According to ML-r²SCAN+rVV10 shifted to the HSE06 gap, orthorhombic KRb2TaSe2S2 (space group No. 46) has a Δn at 589 nm of 0.046.
At the ML-r²SCAN+rVV10 shifted to the HSE06 gap level, trigonal Y2NpCu3P6Se18 (space group No. 163) shows a Δn at 589 nm of 0.28.
At the ML-r²SCAN+rVV10 shifted to the HSE06 gap level, triclinic C20H11FN2O3 (space group No. 2) shows a Δn at 589 nm of 0.73.
According to ML-r²SCAN shifted to the HSE06 gap, monoclinic Li3SrP2 (space group No. 12) has a Δn at 589 nm of 0.37.
According to ML-r²SCAN+rVV10 shifted to the HSE06 gap, rhombohedral Rb3NbPoTe3 (space group No. 160) has a Δn at 589 nm of 0.148.
At the ML-r²SCAN shifted to the HSE06 gap level, ZnIn2Se2S2 (space group R-3) shows a Δn at 589 nm of 0.079.
At the ML-r²SCAN+rVV10 shifted to the HSE06 gap level, rhombohedral C12H24N3O12Y (space group No. 146) shows a Δn at 589 nm of 0.039.
According to ML-r²SCAN shifted to the HSE06 gap, monoclinic Be2CuF6 (space group No. 12) has a Δn at 589 nm of 0.034.